# Values estimated by a neural network for materials that may not exist (not first-principles results)

Task: estimate the ML-DFT-PBEsol result for the (110) surface of Rh2ReNb4 (space group I4/mmm, No. 139).
Answer: specific surface energy 2.42 J m⁻²

Task: estimate the ML-DFT-r2SCAN result for the (102) surface of AlLa3Ge (space group Pmc2_1, No. 26).
Answer: specific surface energy 0.91 J m⁻²

Task: estimate the ML-DFT-r2SCAN result for the (0001) surface of SnAu2Ba (space group R-3m, No. 166).
Answer: specific surface energy 0.68 J m⁻²

Q: What does ML-DFT-r2SCAN give for the (111) surface of GaMg6Ge (space group Pm-3)?
A: The specific surface energy is 0.67 J m⁻².

Q: What does ML-DFT-r2SCAN give for the (22-3) surface of Au2V3Ti3 (space group Cm, No. 8)?
A: The specific surface energy is 2.11 J m⁻².

Task: estimate the ML-r²SCAN+rVV10 result for the (010) surface of SnDyMgP3 (space group Imm2, No. 44).
Answer: specific surface energy 0.89 J m⁻²

Task: estimate the ML-DFT-r2SCAN result for the (010) surface of CuGd2RbSe4 (space group Cmcm, No. 63).
Answer: specific surface energy 0.42 J m⁻²

Q: What does ML-r²SCAN+rVV10 give for the (211) surface of Pt2InAs (space group I-42d, No. 122)?
A: The specific surface energy is 0.99 J m⁻².

Task: estimate the ML-DFT-PBEsol result for the (01-1) surface of Rh2Zr13 (space group P-1, No. 2).
Answer: specific surface energy 1.80 J m⁻²

Q: What does ML-r²SCAN+rVV10 give for the (001) surface of Ti12BaPb7O32 (space group Cm, No. 8)?
A: The specific surface energy is 0.48 J m⁻².

Task: estimate the ML-RPBE result for the (11-20) surface of Ti5In4Co15Pd6 (space group P6/mmm).
Answer: specific surface energy 1.53 J m⁻²

Task: estimate the ML-r²SCAN+rVV10 result for the (110) surface of SnSe2 (space group I-42d).
Answer: specific surface energy 0.47 J m⁻²

Task: estimate the ML-r²SCAN+rVV10 result for the (103) surface of NiSr2F6 (space group I4/mmm, No. 139).
Answer: specific surface energy 0.74 J m⁻²

Task: estimate the ML-r²SCAN+rVV10 result for the (001) surface of Au3Pd4Sr6S3 (space group P4/nmm, No. 129).
Answer: specific surface energy 0.50 J m⁻²

Task: estimate the ML-DFT-r2SCAN result for the (001) surface of ScGeTaO6 (space group Pbcn, No. 60).
Answer: specific surface energy 1.21 J m⁻²

Q: What does ML-DFT-r2SCAN give for the (10-10) surface of Al3HgZr5 (space group P6_3/mcm, No. 193)?
A: The specific surface energy is 1.71 J m⁻².